Approximate values from a learned model for materials that may not exist (not first-principles results):

ML-DFT (r2SCAN) gives CuMnNiSi (F-43m, #216) an imaginary part of the dielectric constant due to interband transitions at 0.75 eV of 15.2.